crystal; symmetry; functional; volume per atom [Å³ per atom]
Ni32Si15B; Cm; ML-r2SCAN; 10.6